Compound, Functional, Remark, Average bond length d_avg [Å]
Zn0.69H0.24N0.07 glass (1.981 g/cc), ML-r2SCAN+rVV10, a learned potential made the glass, 2.262
Zr0.57La0.43O1.78 glass, ML-r2SCAN+rVV10, a learned potential made the glass, 2.295
amorphous H50Sn19Lu31 at 2.020 g/cm³, ML-r2SCAN+rVV10, a learned potential made the glass, 2.393
C0.87Si0.07Al0.06 glass (2.710 g/cc), ML-r2SCAN+rVV10, a learned potential made the glass, 1.594
Hf0.45Al0.38La0.17O1.72 glass, ML-r2SCAN+rVV10, a learned potential made the glass, 2.104
Bi0.78Nb0.14W0.04Hf0.04Ox glass, ML-r2SCAN+rVV10, a learned potential made the glass, 2.230
amorphous La88Al12 oxynitride with 17% N, ML-r2SCAN+rVV10, a learned potential made the glass, 2.410
Se0.38Ge0.3As0.21Si0.11 glass, ML-r2SCAN+rVV10, a learned potential made the glass, 2.431
Al0.49In0.25B0.18Si0.08O1.54 glass, ML-r2SCAN+rVV10, a learned potential made the glass, 1.853
Zn0.53Lu0.47O1.23 glass, ML-r2SCAN+rVV10, a learned potential made the glass, 2.115
B0.75Te0.25O1.63 glass, ML-r2SCAN+rVV10, a learned potential made the glass, 1.590
amorphous Ta77Fe14B9, ML-r²SCAN, a learned potential made the glass, 2.868
P0.46Zn0.46Nb0.08O1.81 glass, ML-r2SCAN+rVV10, a learned potential made the glass, 1.806
amorphous Y50Ta50 oxide, ML-r2SCAN+rVV10, a learned potential made the glass, 2.162
amorphous Si86B14 oxynitride with 23% N, ML-r2SCAN+rVV10, a learned potential made the glass, 1.624
"SiH glass (atomic ratio Si:H = 64:36, 1.683 g/cc)", ML-r2SCAN+rVV10, a learned potential made the glass, 2.359
Hf0.57In0.43O1.78 glass, ML-r2SCAN+rVV10, a learned potential made the glass, 2.126
amorphous Al75Ta20Sn5 oxide, ML-r2SCAN+rVV10, a learned potential made the glass, 1.869
non-crystalline Co0.4Pb0.27Ni0.24Hf0.09, ML-r²SCAN, a learned potential made the glass, 2.718
amorphous Si37Al36B27 oxynitride with 49% N, ML-r2SCAN+rVV10, a learned potential made the glass, 1.700
amorphous Ni58B34Al8 oxide, ML-r2SCAN+rVV10, a learned potential made the glass, 1.820
amorphous B56Hf44 oxide, ML-r2SCAN+rVV10, a learned potential made the glass, 1.840
Te0.66Mg0.18Si0.16O1.82 glass, ML-r2SCAN+rVV10, a learned potential made the glass, 1.922
Hf0.48La0.41Zr0.08Si0.03O1.8 glass, ML-r2SCAN+rVV10, a learned potential made the glass, 2.272